Machine-learning estimates, not calculations

formula & symmetry & system & theory & remark & (6−/8−) transition level below the conduction band [eV] \\
\hline
o-HfO$_2$ & Pca2$_1$ & substitutional tantalum on the hafnium site paired with substitutional phosphorus on the hafnium site & ML-predicted HSE06 & shallow levels aren't counted & 0.26 \\